## SrY2Ga2 (P4/mbm)
ML-DFT (r2SCAN) results
shear modulus: 31.3 GPa

## Sn7CuSb24O48 (Cm)
ML-hybrid DFT (HSE06) results
estimated band gap: 1.71 eV

## HfRh₄In₃ (No. 166), (10-14) facet
ML-DFT (r2SCAN) results
work function: 4.30 eV

## stack with a mixed oxide of aluminum (50%) and lanthanum (50%) between amorphous SiO₂ and amorphous HfO₂ at a coverage of 3.6×10¹⁴ cations/cm²
ML-DFT (r2SCAN) results
remark: a learned potential made the glass; this method failed a lab check; the HfO2 is largely crystalline
threshold shift: -0.351 V

## Mg₃Pd₁₂Bi (No. 123), (111) facet
ML-DFT (r2SCAN) results
work function: 4.41 eV

## gold(III) oxide (No. 43), carbon replacing oxygen
ML-hybrid DFT (HSE06) results
remark: further charges may be stable
transition level above valence band (0/-1): 2.01 eV

## a-Te-Sb-As (18 at.% Sb and 13 at.% As, balance Te)
ML-r2SCAN+D3 results
remark: a learned potential made the glass
estimated gap without tail states: 0.89 eV

## Ag₃FeF₈ (No. 1), (001) facet
ML-DFT (r2SCAN) results
ionization energy: 7.47 eV

## amorphous SiO₂/HfO₂ with a mixed-oxide dipole layer (75% Mo, 25% Ga)
ML-DFT (r2SCAN) results
remark: a learned potential made the glass; this method failed a lab check; the HfO2 is largely crystalline
threshold shift: -0.110 V

## TaAl₃CuSe₄O₁₆ (No. 115)
ML-r2SCAN+U results
shear modulus: 53 GPa

## TlBiO₃ (No. 12)
ML-r2SCAN+rVV10 results
mean lattice thermal conductivity with one isotope of each element at 300 K by the Boltzmann equation in r2SCAN: 1.93 W/(m K)

## R-3m PdCoO2(01-12) on Pm-3m SrTiO3(110)
ML-r2SCAN+rVV10 with HSE06 band edges results
remark: this method failed a lab check
electron barrier: 0.39 eV

## a-Ge-S-Si (36 at.% S and 17 at.% Si, balance Ge)
ML-r2SCAN+D3 results
remark: a learned potential made the glass
formation energy: -0.16 eV/atom

## ordered ZnTe₀.₂S₀.₈ (No. 82), (320) facet
ML-DFT (r2SCAN) results
surface energy: 0.48 J/m2

## NbS₂–PtSe₂ monolayer interface
ML-r2SCAN+rVV10 with HSE06 band edges results
remark: this method failed a lab check
electron barrier: 1.56 eV

## GaGeO₃ (No. 162)
ML-DFT (r2SCAN) results
mean electron effective mass: 0.29 m_e

## CdS0.125Te0.875/Hg0.6875Cd0.3125Te on CdSe(001)
ML-HSE06 with spin–orbit coupling results
remark: this method failed a lab check
hole barrier from the first layer into the second: -0.45 eV

## CaZn₂GaSi (No. 119)
ML-DFT (r2SCAN) results
plasma frequency: 5.27 eV

## Ti₂Ga₃/SiGe(001) Schottky junction
ML-r2SCAN with HSE06 band edges results
remark: this method failed a lab check
electron barrier: 0.51 eV

## bilayer KC₃H₃O₃
ML-r2SCAN+rVV10 results
remark: this method failed a lab check
work of separation: 0.223 J/m²

## BaAg₂Mg₃ (No. 63), (131) facet
ML-DFT (r2SCAN) results
surface energy: 0.72 J/m2

## Ni₅Sn₃AuSe₄O₂ (No. 63)
ML-r2SCAN+rVV10 results
bulk modulus: 79 GPa

## ordered Na₀.₄Li₁.₆O (No. 127)
ML-DFT (r2SCAN) results
formation energy: -1.80 eV/atom

## BaTaTi₃S₅ (No. 1)
ML-r2SCAN, from the Fermi surface results
mean plasma frequency: 1.56 eV